Properties predicted by machine learning for possibly hypothetical materials (not first-principles results).

When Ge0.51Y0.23Mg0.19Sr0.07O0.88N0.5 glass is calculated with ML-HSE06 (remark: a learned potential made the glass), the predicted bandgap energy with band tails included is 3.70 eV.